Machine-learning estimates, not calculations

Fd$\bar{3}$m NdPt$_{2}$(110) grown on Pm$\bar{3}$m BaMoO$_{3}$(110) by ML-estimated r2SCAN+rVV10 → work of interfacial separation 2.17 J m⁻²
P6$_{3}$/mmc Tm(10$\bar{1}$0) grown on P6$_{3}$/mmc Ti(0001) by ML-estimated r2SCAN+rVV10 → work of interfacial separation 3.01 J m⁻²
Pnma K$_{2}$SO$_{4}$(100) grown on F$\bar{4}$3m GaAs(110) by ML-estimated r2SCAN+rVV10 → work of interfacial separation 0.33 J m⁻²
P4/mmm MnAl(001) grown on Pm$\bar{3}$m LaCd(111) by ML-estimated r2SCAN+rVV10 → work of interfacial separation 2.35 J m⁻²
Cmcm Zr$_{3}$AlN(001) grown on P4/mmm Ba$_{2}$Nb$_{5}$O$_{9}$(001) by ML-estimated r2SCAN+rVV10 → work of interfacial separation 2.29 J m⁻²
I4/mmm SrGa$_{4}$(112) grown on Pm$\bar{3}$m HfRu(110) by ML-estimated r2SCAN+rVV10 → work of interfacial separation 2.68 J m⁻²
P6/mmm BaAg5(11-21) on P63mc ZnO(11-20) by ML-estimated r2SCAN+rVV10 (remark: this method failed a lab check: work of separation) → work of interfacial separation 1.27 J m⁻²
P6/mmm LaZn5(0001) on Pm-3m ScRh3(110) by ML-estimated r2SCAN+rVV10 → work of interfacial separation 3.81 J m⁻²
Im-3m W(111) on P-6m2 InSe(0001) by ML-estimated r2SCAN+rVV10 (remark: this method failed a lab check: work of separation) → work of interfacial separation 1.48 J m⁻²
F$\bar{4}$3m GaN(111)B grown on Fm$\bar{3}$m Rb$_{2}$Se(111) by ML-estimated r2SCAN+rVV10 → work of interfacial separation 1.2 J m⁻²
Ru(0001) on a Mo-ended A15-structured Mo$_{3}$Si(001) substrate by ML-estimated r2SCAN+rVV10 (remark: this method has passed no lab check, and failed one on pairs that react) → work of separation (WoS) 4.43 J m⁻²
P-62m CaP(10-10) on Amm2 BaTiO3(010) by ML-estimated r2SCAN+rVV10 → work of interfacial separation 1.29 J m⁻²